Approximate values from a learned model for real and hypothetical materials (not calculations)

ML-r2SCAN meta-GGA predicts that SrCa3Ti3VSb12 (C2) has a product of resistivity and mean free path of 54.5 ×10⁻¹⁶ Ω m².
ML-r²SCAN+rVV10 gives manganese vanadium sulfide (Mn2VS4) (Cm) a product of resistivity and mean free path of 62.6 ×10⁻¹⁶ Ω m².
ML-r2SCAN meta-GGA predicts that scandium gold germanide (ScAu2Ge) (P6_3/mmc) has a product of resistivity and mean free path of 17.2 ×10⁻¹⁶ Ω m².
ML-r2SCAN meta-GGA predicts that the Pd-Pt-Ga compound Pd9PtGa2 (P4/mmm) has a product of resistivity and mean free path of 13.0 ×10⁻¹⁶ Ω m².
ML-r2SCAN meta-GGA gives Mn2WAl (Fm-3m) a product of resistivity and mean free path of 16.3 ×10⁻¹⁶ Ω m².
ML-r2SCAN meta-GGA gives palladium osmium phosphide (Pd5OsP) (P4/mmm) a product of resistivity and mean free path of 14.9 ×10⁻¹⁶ Ω m².
ML-r2SCAN meta-GGA gives Y3Te4Pd2Rh25 (F222) a product of resistivity and mean free path of 15.8 ×10⁻¹⁶ Ω m².
ML-r2SCAN meta-GGA predicts that the Rh-Cu-Al compound RhCu2Al4 (Cmmm) has a product of resistivity and mean free path of 14.8 ×10⁻¹⁶ Ω m².